{"compound": "La24Zn4Cu2Ag3", "space_group": "I4/mmm", "method": "ML-r2SCAN meta-GGA", "intraband plasma frequency [eV]": 2.1}
{"compound": "BaNi3Ge2", "space_group": "P63/mmc", "method": "ML-r2SCAN meta-GGA", "intraband plasma frequency [eV]": 4.6}
{"compound": "ThRu9Si2", "space_group": "I4_1/amd", "method": "ML-r2SCAN meta-GGA", "intraband plasma frequency [eV]": 2.7}
{"compound": "Mg4Rh12P", "space_group": "Im-3m", "method": "ML-r2SCAN meta-GGA", "intraband plasma frequency [eV]": 4.4}
{"compound": "Ba8Sr6Ir", "space_group": "R-3", "method": "ML-r2SCAN meta-GGA", "intraband plasma frequency [eV]": 1.3}
{"compound": "Mg6PtIn2", "space_group": "P-62m", "method": "ML-r2SCAN meta-GGA", "intraband plasma frequency [eV]": 5.5}
{"compound": "ZrMn2IrB", "space_group": "P4/mmm", "method": "ML-r2SCAN meta-GGA", "intraband plasma frequency [eV]": 2.5}
{"compound": "Pd2IrSe6", "space_group": "C2/m", "method": "ML-r2SCAN+rVV10", "intraband plasma frequency [eV]": 2.4}
{"compound": "Ba2Mg3GaGe4", "space_group": "P-4m2", "method": "ML-r2SCAN meta-GGA", "intraband plasma frequency [eV]": 4.5}
{"compound": "CaZn4Ge2", "space_group": "P2/m", "method": "ML-r2SCAN meta-GGA", "intraband plasma frequency [eV]": 4.8}
{"compound": "YHgSe2O8", "space_group": "P-3m1", "method": "ML-r2SCAN+rVV10", "intraband plasma frequency [eV]": 1.7}
{"compound": "VPd5Zn", "space_group": "P4/mmm", "method": "ML-r2SCAN meta-GGA", "intraband plasma frequency [eV]": 3.5}
{"compound": "Ba2CaNi6", "space_group": "P6/mmm", "method": "ML-r2SCAN meta-GGA", "intraband plasma frequency [eV]": 2.4}
{"compound": "Y3BBi", "space_group": "Pm-3m", "method": "ML-r2SCAN meta-GGA", "intraband plasma frequency [eV]": 3.3}
{"compound": "Ca8Bi5Sb", "space_group": "I-4", "method": "ML-r2SCAN+rVV10", "intraband plasma frequency [eV]": 2.0}
{"compound": "Pd4In3Sn", "space_group": "I4_1", "method": "ML-r2SCAN meta-GGA", "intraband plasma frequency [eV]": 5.8}
{"compound": "Sm4In5Co4Ge15", "space_group": "P4/mmm", "method": "ML-r2SCAN meta-GGA", "intraband plasma frequency [eV]": 2.6}
{"compound": "Au2InN", "space_group": "P63/mmc", "method": "ML-r2SCAN, from the Fermi surface", "⟨ωp⟩ [eV]": 4.4}
{"compound": "NiIr4B4", "space_group": "P4_2/n", "method": "ML-r2SCAN meta-GGA", "intraband plasma frequency [eV]": 3.1}
{"compound": "Y2Pd3PtGe4", "space_group": "P-4m2", "method": "ML-r2SCAN meta-GGA", "intraband plasma frequency [eV]": 5.0}
{"compound": "Ba2ZnSn", "space_group": "R3m", "method": "ML-r2SCAN+rVV10", "intraband plasma frequency [eV]": 0.7}
{"compound": "ScFeGa", "space_group": "Amm2", "method": "ML-r2SCAN meta-GGA", "intraband plasma frequency [eV]": 2.4}
{"compound": "Ca3Ga2Ge2", "space_group": "Ccce", "method": "ML-r2SCAN meta-GGA", "intraband plasma frequency [eV]": 2.7}
{"compound": "ZrFe4Al2", "space_group": "R-3m", "method": "ML-r2SCAN meta-GGA", "intraband plasma frequency [eV]": 3.6}